{"compound": "Y solute in Co at 900 K", "method": "ML-DFT (r2SCAN)", "free energy of segregation to grain boundaries [eV]": -1.48}
{"compound": "Zr solute in Ta at 850 K", "method": "ML-DFT (r2SCAN)", "free energy of segregation to grain boundaries [eV]": -0.51}
{"compound": "Sr solute in Co at 800 K", "method": "ML-DFT (r2SCAN)", "free energy of segregation to grain boundaries [eV]": -1.98}
{"compound": "Tl in W at 850 K", "method": "ML-DFT (r2SCAN)", "free energy of segregation to grain boundaries [eV]": -1.85}
{"compound": "F in Au at 500 K", "method": "ML-DFT (r2SCAN)", "free energy of segregation to grain boundaries [eV]": -0.47}
{"compound": "S in Pt at 550 K", "method": "ML-DFT (r2SCAN)", "free energy of segregation to grain boundaries [eV]": -1.23}
{"compound": "N solute in W at 600 K", "method": "ML-DFT (r2SCAN)", "free energy of segregation to grain boundaries [eV]": -2.84}
{"compound": "Fe solute in Cu at 700 K", "method": "ML-DFT (r2SCAN)", "free energy of segregation to grain boundaries [eV]": -0.14}
{"compound": "Sc in Al at 650 K", "method": "ML-DFT (r2SCAN)", "free energy of segregation to grain boundaries [eV]": -0.37}
{"compound": "Ga in Ag at 750 K", "method": "ML-DFT (r2SCAN)", "free energy of segregation to grain boundaries [eV]": -0.19}
{"compound": "Ta solute in Rh at 600 K", "method": "ML-DFT (r2SCAN)", "free energy of segregation to grain boundaries [eV]": -0.19}
{"compound": "H in Al at 850 K", "method": "ML-DFT (r2SCAN)", "free energy of segregation to grain boundaries [eV]": -0.18}
{"compound": "Si in Pd at 500 K", "method": "ML-DFT (r2SCAN)", "free energy of segregation to grain boundaries [eV]": -0.95}
{"compound": "Se solute in Al at 700 K", "method": "ML-DFT (r2SCAN)", "free energy of segregation to grain boundaries [eV]": -0.88}
{"compound": "In solute in Al at 800 K", "method": "ML-DFT (r2SCAN)", "free energy of segregation to grain boundaries [eV]": -0.50}
{"compound": "Rh solute in Co at 800 K", "method": "ML-DFT (r2SCAN)", "free energy of segregation to grain boundaries [eV]": -0.22}